Crystal, Space group, Functional, Spin polarisation at Fermi level [%]
ZrRu2Al2, I4/mmm, ML-r2SCAN, 5
Co2Rh4GaAl, P4/mmm, ML-r2SCAN, -52
Ba7Pu2Ir4O21, R-3m, ML-r2SCAN, 89
Co2Rh4GaFe, P4/mmm, ML-r2SCAN, -53